ML estimates for real and hypothetical materials:

Crystal, Symmetry, Method, Long-wavelength refractive-index anisotropy
CoLa₂O₂₁TcTi₉, "P2₁/c, monoclinic", ML-r2SCAN+U shifted to the HSE06 gap, 0.161
Cl₄Cs₂H₆KNaZn₃, "P6₃, hexagonal", ML-r2SCAN shifted to the HSE06 gap, 0.0147
BrGaO₂Sr, "C2/m, monoclinic", ML-r2SCAN+U shifted to the HSE06 gap, 0.049
GeSnTe₂, "Pm, monoclinic", ML-r2SCAN shifted to the HSE06 gap, 0.45
CuSrI3, Cmcm, ML-r2SCAN shifted to the HSE06 gap + SOC, 0.039
BaPd3Cl4F4, P4mm, ML-r2SCAN shifted to the HSE06 gap + SOC, 0.28
Zn3Si2GeBi6O18, P-1, ML-r2SCAN shifted to the HSE06 gap, 0.057
K2NaAgSe2, Ibam, ML-r2SCAN+rVV10 shifted to the HSE06 gap, 0.034